Estimates, from a fitted model

Room-temperature ML-estimated band gap of SrBiSe3: 1.0 eV
This thesis concerns Zn0.84Hg0.16Te, which has an ML-estimated band gap of 1.45 eV.
The ML-estimated fundamental gap of La2Sn1.2Si0.8O7 at room temperature is 4.75 electronvolts.
Yes — the room-temperature ML-estimated band gap of As4ErHO12 [No. 14] is 4.09 electron volts.
NdBiSSeO has an ML-estimated fundamental band gap of 0.34 eV.
Cu3Si0.06H2C1.94O8 is characterized by a room-temperature ML-estimated band gap of 3.3 eV.
// Rb4Hf3Se14: ML-estimated band gap E_g is 2.22 eV
- Ga0.5Sb1.5Se0.15: ML-estimated band gap E_g ~ 0.44 eV